Estimates for ideal, clean interfaces

ML-predicted r²SCAN+rVV10 predicts that hexagonal Hf5Si3(10-10) grown on cubic TbAs(100) has a work of separation (WoS) of 2.36 J/m^2.
ML-predicted r²SCAN+rVV10 predicts that InSe(0001) (P6_3/mmc) grown on orthorhombic YCuS2(001) has a work of separation (WoS) of 0.3 J/m^2.
ML-predicted r²SCAN+rVV10 predicts that tetragonal MoSi2(101) grown on rhombohedral Ni3C(10-14) has a work of separation (WoS) of 4.59 J/m^2.
ML-predicted r²SCAN+rVV10 gives cubic LiZnP(110) grown on cubic InSb(110) a work of separation (WoS) of 0.51 J/m^2.
ML-predicted r²SCAN+rVV10 predicts that cubic Na(110) grown on tetragonal Pt2Si(112) has a work of separation (WoS) of 1.95 J/m^2.
ML-predicted r²SCAN+rVV10 gives orthorhombic IrGe(011) grown on tetragonal Pd4Se(110) a work of separation (WoS) of 3.1 J/m^2.
ML-predicted r²SCAN+rVV10 gives cubic YbHg(100) grown on cubic C(100) (remark: this method failed a lab check: work of separation) a work of separation (WoS) of 3.43 J/m^2.
ML-predicted r²SCAN+rVV10 gives the Ag(001)/Pb-terminated PbTiO3(100) interface (remark: this method failed a lab check: a work of adhesion's change between two substrates) an interfacial cleavage energy of 0.69 J/m^2.